Surrogate-model predictions

With estimated r2SCAN+rVV10, we obtain for I4/mcm Mo5Si3(100) on I41md TaAs(001) a W_sep of 5.14 J/m².
Calculations on a P6/mmm SrPd5(0001)/Im-3m V(110) junction with estimated r2SCAN+rVV10 yield a W_sep of 4.99 J/m².
With estimated r2SCAN+rVV10, we obtain for P63/mmc Ti(10-11) on Pbam Ca2SnO4(010) (remark: this method failed a lab check: work of separation) a W_sep of 4.97 J/m².
With estimated r2SCAN+rVV10, we obtain for P63/mcm Zr5Al3C(10-11) on R-3m RbTbS2(10-14) (remark: this method failed a lab check: work of separation) a W_sep of 1.48 J/m².